Formula & Method & Remark & Result \\
\hline
Ba$_{0.5}$Pb$_{0.5}$Ti$_{0.75}$Ge$_{0.25}$O$_{3}$/PbSnO$_{3}$ heterostructure, (001) orientation, at the in-plane lattice constant of La$_{0.5}$Y$_{0.5}$ScO$_{3}$ & an ML model of a dielectric-dependent hybrid+SOC & this method failed a lab check & conduction-band offset (PbSnO$_{3}$ minus Ba$_{0.5}$Pb$_{0.5}$Ti$_{0.75}$Ge$_{0.25}$O$_{3}$) 0.24 eV \\
BaZrO$_{3}$/Bi$_{0.5}$La$_{0.5}$ScO$_{3}$ heterostructure, (001) orientation, at the in-plane lattice constant of SrZr$_{0.75}$Sn$_{0.25}$O$_{3}$ & an ML model of a dielectric-dependent hybrid+SOC & this method failed a lab check & conduction-band offset (La$_{0.5}$Bi$_{0.5}$ScO$_{3}$ minus BaZrO$_{3}$) -0.34 eV \\
β-In$_{0.5}$Al$_{1.5}$O$_{3}$/β-AlGa$_{0.75}$In$_{0.25}$O$_{3}$ heterostructure, (010) orientation, at the in-plane lattice constant of β-Al$_{1.5}$Ga$_{0.5}$O$_{3}$ & an ML model of a dielectric-dependent hybrid+SOC & this method failed a lab check & conduction-band offset (β-AlIn$_{0.25}$Ga$_{0.75}$O$_{3}$ minus β-Al$_{1.5}$In$_{0.5}$O$_{3}$) -0.15 eV \\
AgNbO3/PbSnO3 on SrTiO3(001) & an ML model of a dielectric-dependent hybrid+SOC & this method failed a lab check & conduction-band offset (PbSnO$_{3}$ minus AgNbO$_{3}$) 0.70 eV \\
BiScO$_{3}$/LaGaO$_{3}$ heterostructure, (001) orientation, at the in-plane lattice constant of NdGaO$_{3}$ & an ML model of a dielectric-dependent hybrid+SOC & this method failed a lab check & conduction-band offset (LaGaO$_{3}$ minus BiScO$_{3}$) 1.18 eV \\
β-Al$_{0.25}$In$_{0.5}$Ga$_{1.25}$O$_{3}$/β-Ga$_{2}$O$_{3}$ heterostructure, ($\bar{2}$01) orientation, at the in-plane lattice constant of β-Al$_{0.5}$In$_{0.5}$GaO$_{3}$ & an ML model of a dielectric-dependent hybrid+SOC & this method failed a lab check & conduction-band offset (β-Ga$_{2}$O$_{3}$ minus β-Al$_{0.25}$In$_{0.5}$Ga$_{1.25}$O$_{3}$) -0.13 eV \\
BaTi$_{0.25}$Hf$_{0.75}$O$_{3}$/CaSnO$_{3}$ heterostructure, (001) orientation, at the in-plane lattice constant of LaAl$_{0.25}$Sc$_{0.75}$O$_{3}$ & an ML model of a dielectric-dependent hybrid+SOC & this method failed a lab check & conduction-band offset (CaSnO$_{3}$ minus BaHf$_{0.75}$Ti$_{0.25}$O$_{3}$) -0.24 eV \\
KNb$_{0.5}$Ta$_{0.5}$O$_{3}$/CaHfO$_{3}$ heterostructure, (001) orientation, at the in-plane lattice constant of Sr$_{0.5}$Ca$_{0.5}$SnO$_{3}$ & an ML model of a dielectric-dependent hybrid+SOC & this method failed a lab check & conduction-band offset (CaHfO$_{3}$ minus KTa$_{0.5}$Nb$_{0.5}$O$_{3}$) 3.08 eV \\
β-Al0.75Ga1.25O3/β-Al1.25Ga0.75O3 on β-Al0.5In0.25Ga1.25O3(−201) & an ML model of a dielectric-dependent hybrid+SOC & this method failed a lab check & conduction-band offset (β-Al$_{1.25}$Ga$_{0.75}$O$_{3}$ minus β-Al$_{0.75}$Ga$_{1.25}$O$_{3}$) 0.44 eV \\
β-Ga$_{0.75}$Al$_{1.25}$O$_{3}$/β-Ga$_{1.5}$Al$_{0.5}$O$_{3}$ heterostructure, (001) orientation, at the in-plane lattice constant of β-Al$_{1.25}$In$_{0.25}$Ga$_{0.5}$O$_{3}$ & an ML model of a dielectric-dependent hybrid+SOC & this method failed a lab check & conduction-band offset (β-Al$_{0.5}$Ga$_{1.5}$O$_{3}$ minus β-Al$_{1.25}$Ga$_{0.75}$O$_{3}$) -0.76 eV \\
LaY$_{0.25}$Lu$_{0.75}$O$_{3}$/Pb$_{0.5}$Ba$_{0.5}$HfO$_{3}$ heterostructure, (001) orientation, at the in-plane lattice constant of SrTiO$_{3}$ & an ML model of a dielectric-dependent hybrid+SOC & this method failed a lab check & conduction-band offset (Ba$_{0.5}$Pb$_{0.5}$HfO$_{3}$ minus LaLu$_{0.75}$Y$_{0.25}$O$_{3}$) -2.67 eV \\
Ag$_{0.5}$K$_{0.5}$NbO$_{3}$/PbTiO$_{3}$ heterostructure, (001) orientation, at the in-plane lattice constant of PrScO$_{3}$ & an ML model of a dielectric-dependent hybrid+SOC & this method failed a lab check & conduction-band offset (PbTiO$_{3}$ minus K$_{0.5}$Ag$_{0.5}$NbO$_{3}$) 0.35 eV \\
BiInO$_{3}$/PbZrO$_{3}$ heterostructure, (001) orientation, at the in-plane lattice constant of CaSnO$_{3}$ & an ML model of a dielectric-dependent hybrid+SOC & this method failed a lab check & conduction-band offset (PbZrO$_{3}$ minus BiInO$_{3}$) -0.24 eV \\
BaTiO$_{3}$/NaSbO$_{3}$ heterostructure, (001) orientation, at the in-plane lattice constant of SrTiO$_{3}$ & an ML model of a dielectric-dependent hybrid+SOC & this method failed a lab check & conduction-band offset (NaSbO$_{3}$ minus BaTiO$_{3}$) -1.00 eV \\
Ba$_{0.5}$Ca$_{0.5}$Zr$_{0.75}$Ge$_{0.25}$O$_{3}$/SrSnO$_{3}$ heterostructure, (001) orientation, at the in-plane lattice constant of NaNb$_{0.75}$Sb$_{0.25}$O$_{3}$ & an ML model of a dielectric-dependent hybrid+SOC & this method failed a lab check & conduction-band offset (SrSnO$_{3}$ minus Ba$_{0.5}$Ca$_{0.5}$Zr$_{0.75}$Ge$_{0.25}$O$_{3}$) -1.44 eV \\
NaTaO$_{3}$/BiAlO$_{3}$ heterostructure, (001) orientation, at the in-plane lattice constant of LaInO$_{3}$ & an ML model of a dielectric-dependent hybrid+SOC & this method failed a lab check & conduction-band offset (BiAlO$_{3}$ minus NaTaO$_{3}$) -0.79 eV \\